# Values estimated by a neural network for real and hypothetical materials

intermetallic TaMo₃V₈ in P3m1 by ML-r2SCAN → universal elastic anisotropy (A_U) 0.088
tantalum aluminum sulfide (Ta₄Al₂S) in C2/m by ML-r2SCAN → modulus of elasticity 204 GPa
GdRuP in P4/nmm by ML-r2SCAN → elastic tensor component C66 126.0 GPa
Sc₄Ni₂B₉Ir₂Rh in Fmmm by ML-r2SCAN → reflectance at 650 nm 51.9 %